Machine-learning estimates, not calculations

## polar orthorhombic HfO2, extra O atom between lattice sites paired with Nb on the Hf sublattice at nearest-neighbour distance
surrogate HSE06 results
remark: shallow levels aren't counted
transition level above valence band (+1/-1): 2.09 eV